Within ML-r2SCAN, Ca5Ta6In (Immm) is found to have a ħω_p of 2.62 eV.
Within ML-r2SCAN+rVV10, In2O3-Ta2O5-SnO2-Ga2O3 glass (13.1 mol% SnO2, 12.1 mol% Ta2O5 and 3.7 mol% Ga2O3, balance In2O3) (remark: a learned potential made the glass) is found to have a modulus of elasticity of 108 GPa.
Li_i in palmierite-type Ba3V2O8 was studied in ML-DD-RSH-CAM (remark: further charges may be stable), where its (0/+) charge transition level above the VBM equals 5.14 eV.
cadmium (0001)/Y-terminated aluminium diboride-structured yttrium diboride (0001) was studied in ML-r2SCAN+rVV10 (remark: this method failed a lab check), where its work of separation W_sep equals 2.07 J m⁻².